Estimates, from a fitted model

ML-estimated θ_D [K]:
In0.8La0.2Li1.75Sb5.75O11 | 267
Ba2Se4O | 188
CuAsS3 | 251
SrY2Pt6 | 244
Cs2NdO4 | 199
Ta1.05Ti1.95Al0.77C2 | 589
Ce3AlFeS7 (P63) | 280
Nd3Ir4Au4 | 193
Ni7Ta3 (I-43m) | 360
CoAlNiSi | 527
Sc0.7Mg0.3 | 362
Tl3As0.96P0.04O4 | 140
Ca3ZnNb2O9 | 479
Fe2Y0.2Gd0.8Si2 | 431
NbMoGe | 429
TeRh0.99Au0.01 | 246
Fe0.9Co0.1Sb2S4 | 241
LaPt1.19Si0.81 | 204
Sb0.74P0.26 | 215
Pt3Re2Si3 (I4/mcm) | 302
Ir0.58Rh0.3456Pt0.0144Se2 (Pa-3) | 236
KFeTe2H4S2 | 175
Zr5Ga4Bi5 | 241
VPbSe2 | 172